# ML estimates for real and hypothetical materials

ML-r2SCAN gives the a-SiO₂/a-HfO₂ heterostructure with a ternary oxide interlayer of 50 cation% In and 50 cation% Te (remark: a learned potential made the glass; this method failed a lab check; the HfO2 is largely crystalline) a threshold-voltage change (ΔV_TH) of -0.430 V.
an ML model of the study of adsorption in HSE06 (starting from r²SCAN+rVV10's structures) gives the (12-1) surface of CaNb₃Pt₁₂ (#6) an adsorption energy E_ads of H at the HSE06 level of -0.82 eV.
ML-r²SCAN, quasi-harmonic to first order gives Ba3CdNp4O14 (R-3m) a r²SCAN orientation-averaged coefficient of linear thermal expansion at 300 K of 9.7 ppm/°C.
ML-r²SCAN+rVV10 predicts that rhombohedral Ni₃Se₂(11-20) on top of rhombohedral RbLaS₂(0001) (remark: this method failed a lab check) has an interfacial work of separation of 0.35 J m-2.
an ML model of the study of adsorption in HSE06+D4 (starting from r²SCAN's structures) gives the (010) surface of Ba₂Sr₃MgF₁₂ (#65) a CO adsorption energy (HSE06+D4) of -0.31 eV.
ML-r²SCAN with HSE06's shift gives amorphous Sb27As55S18 (remark: a learned potential made the glass; this method failed a lab check) an estimated Tauc band gap of 0.62 eV.
ML-r²SCAN with HSE06 band edges predicts that Ni5Ga3 on Si(001), with segregated Te (remark: this method failed a lab check) has an electron Schottky barrier of 0.36 eV.
ML-HSE06 predicts that a-Si₃₀.₄Ti₂.₄Al₂.₁O₅₇.₂N₇.₈ (remark: a learned potential made the glass) has an estimated band gap (tail states included) of 3.80 eV.